# Learned estimates of DFT results for known or invented materials (not simulated directly)

ML-DFT-r2SCAN run on Ni3Co/HfO2 interface (remark: a learned potential made the glass) finished: W_sep (unrelaxed) = 2.01 J/m²
ML-DFT-r2SCAN run on crystalline Sc3Zr on amorphous ZrO2 with 4.5 O/nm² between them (remark: a learned potential made the glass) finished: W_sep (unrelaxed) = 4.48 J/m²
ML-DFT-r2SCAN run on PtSi/HfSiO4 interface, interfacial oxygen 7 nm⁻² (remark: a learned potential made the glass) finished: W_sep (unrelaxed) = 2.10 J/m²
ML-DFT-r2SCAN run on crystalline Zr3WN4 on amorphous ZrO2 with 7 O/nm² between them (remark: a learned potential made the glass) finished: W_sep (unrelaxed) = 4.87 J/m²